Machine-learning estimates, not calculations

* beta-Si3N4 (P63/m), Se on N's site next to Si on N's site: ML-predicted DFT-HSE06 (remark: shallow levels aren't counted) transition level above valence band (0/-2) 4.93 eV
* HfSiO4 (I41/amd), Nb on Si's site next to Ta on Si's site: estimated DFT-HSE06 (remark: shallow levels aren't counted) transition level above valence band (-2/-4) 7.2 eV
* HfO₂ (Pca2₁, no. 29), Fe substitutional on Hf complexed with a F substitutional on O: surrogate DFT-HSE06 (remark: shallow levels aren't counted) transition level above valence band (+1/0) 1.13 eV
* diamond cubic Si, native Si interstitial complexed with a native Si interstitial: surrogate DFT-HSE06 (remark: shallow levels aren't counted) transition level above valence band (+1/0) 0.37 eV
* monoclinic ZrO₂, Sc substitutional on Zr complexed with a Li substitutional on Zr: ML-DFT-HSE06 (remark: shallow levels aren't counted) transition level above valence band (-1/-2) 1.42 eV
* α-quartz SiO₂ (P3₂21, no. 154), interstitial Fe atom complexed with a Ca substitutional on Si: ML-estimated DFT-HSE06 (remark: shallow levels aren't counted) transition level above valence band (+1/0) 2.45 eV
* wurtzite AlN (P6₃mc, no. 186), Sc substitutional on Al complexed with antisite Al on the N sublattice: estimated DFT-HSE06 (remark: shallow levels aren't counted) transition level above valence band (+3/+2) 1.93 eV
* wurtzite GaN, antisite N on the Ga sublattice complexed with a Hf substitutional on Ga: surrogate DFT-HSE06 (remark: shallow levels aren't counted) transition level above valence band (+3/+2) 0.17 eV
* rhombohedral LaAlO3 (R-3c), P on O's site next to Zr on Al's site: surrogate DFT-HSE06 (remark: shallow levels aren't counted) transition level above valence band (+4/+2) 1.73 eV
* tetragonal GeO₂, Zr substitutional on Ge complexed with a Ni substitutional on Ge: ML-predicted DFT-HSE06 (remark: shallow levels aren't counted) transition level above valence band (-1/-2) 1.8 eV
* bixbyite Sc₂O₃, interstitial Li atom complexed with a Mg substitutional on Sc: ML-DFT-HSE06 (remark: shallow levels aren't counted) transition level above valence band (+1/0) 0.42 eV
* zincblende GaAs, interstitial H atom complexed with a C substitutional on Ga: ML-DFT-HSE06 (remark: shallow levels aren't counted) transition level above valence band (+2/0) 0.25 eV
* CaF₂ (Fm3̄m, no. 225), K substitutional on Ca complexed with a Be substitutional on Ca: estimated DFT-HSE06 (remark: shallow levels aren't counted) transition level above valence band (0/-1) 1.85 eV
* molybdenite (MoS₂) (P6₃/mmc, no. 194), Si substitutional on Mo complexed with a N substitutional on S: ML-estimated DFT-HSE06 (remark: shallow levels aren't counted) transition level above valence band (-2/-3) 1.36 eV
* 3C-SiC, interstitial Ni atom complexed with an interstitial Ni atom: ML-predicted DFT-HSE06 (remark: shallow levels aren't counted) transition level above valence band (+1/0) 0.93 eV
* bixbyite In2O3 (Ia-3), Se on O's site next to Zn on In's site: ML-estimated DFT-HSE06 (remark: shallow levels aren't counted) transition level above valence band (+5/+3) 1.05 eV
* 2H-WSe₂ (P6₃/mmc, no. 194), native Se interstitial complexed with a Sc substitutional on W: estimated DFT-HSE06 (remark: shallow levels aren't counted) transition level above valence band (+1/0) 0.17 eV
* 2H-WS₂ (P6₃/mmc, no. 194), Mo substitutional on W complexed with a Be substitutional on W: surrogate DFT-HSE06 (remark: shallow levels aren't counted) transition level above valence band (0/-1) 0.27 eV
* rutile TiO2 (P42/mnm), Mo on Ti's site next to O on Ti's site: ML-DFT-HSE06 (remark: shallow levels aren't counted) transition level above valence band (0/-1) 2.6 eV
* zincblende ZnS (F4̄3m, no. 216), Mo substitutional on Zn complexed with a C substitutional on Zn: estimated DFT-HSE06 (remark: shallow levels aren't counted) transition level above valence band (+2/+1) 1.26 eV
* cubic diamond (C), interstitial Cl atom complexed with a substitutional P dopant: estimated DFT-HSE06 (remark: shallow levels aren't counted) transition level above valence band (0/-1) 4.86 eV
* hexagonal La₂O₃ (P3̄m1, no. 164), interstitial Cr atom complexed with a N substitutional on O: surrogate DFT-HSE06 (remark: shallow levels aren't counted) transition level above valence band (-2/-3) 5.27 eV
* alpha-Al₂O₃, Zn substitutional on Al complexed with a Sc substitutional on Al: surrogate DFT-HSE06 (remark: shallow levels aren't counted) transition level above valence band (+1/0) 0.59 eV
* Si₂N₂O (Cmc2₁, no. 36), Zn substitutional on Si complexed with an In substitutional on Si: estimated DFT-HSE06 (remark: shallow levels aren't counted) transition level above valence band (-2/-3) 3.14 eV
* ordered Hf₀.₅Zr₀.₅O₂ (Pc, no. 7), interstitial C atom complexed with a Cu substitutional on Zr, long-range-ordered alloy: ML-estimated DFT-HSE06 (remark: shallow levels aren't counted) transition level above valence band (-2/-3) 3.92 eV
* diamond-cubic Ge (Fd-3m), As on Ge's site next to Au on Ge's site: ML-predicted DFT-HSE06 (remark: shallow levels aren't counted) transition level above valence band (-1/-2) 0.71 eV
* ZnGaInO₄ (P2/m, no. 10), Mn substitutional on Zn complexed with a Mg substitutional on Ga, long-range-ordered alloy: surrogate DFT-HSE06 (remark: shallow levels aren't counted) transition level above valence band (+2/+1) 0.3 eV